Surrogate-model predictions

Ta₄AlC₃ (0001)/Cu₃Ge (100) junction | surrogate r²SCAN+rVV10 | separation work: 4.04 J/m2